Machine-learning estimates, not calculations

At the surrogate r²SCAN+rVV10 level, a Ta3AlC2 (0001) [P6_3/mmc]/V3B2 (110) [P4/mbm] stack shows a work of separation of 5.98 J/m^2.
At the surrogate r²SCAN+rVV10 level, a HfB2 (10-11) [P6/mmm]/Ti2O (10-10) [P-3m1] stack shows a work of separation of 4.49 J/m^2.
According to surrogate r²SCAN+rVV10, a Co (0001) [P6_3/mmc]/AgI (111)A [F-43m] stack (remark: this method failed a lab check: work of separation) has a work of separation of 1.16 J/m^2.
According to surrogate r²SCAN+rVV10, an Al (111) [Fm-3m]/ErAs (100) [Fm-3m] stack has a work of separation of 1.12 J/m^2.
According to surrogate r²SCAN+rVV10, a Co (10-10) [P6_3/mmc]/LiH (100) [Fm-3m] stack (remark: this method failed a lab check: work of separation) has a work of separation of 1.29 J/m^2.
At the surrogate r²SCAN+rVV10 level, a Zr2InN (10-10) [P6_3/mmc]/SnSe2 (0001) [P-3m1] stack (remark: this method failed a lab check: work of separation) shows a work of separation of 1.62 J/m^2.
At the surrogate r²SCAN+rVV10 level, a Pd (100) [Fm-3m]/Co2MnSi (111) [Fm-3m] stack shows a work of separation of 4.36 J/m^2.
At the surrogate r²SCAN+rVV10 level, Fm-3m Al(110) on Fm-3m ZrN(100) shows a work of separation of 1.59 J/m^2.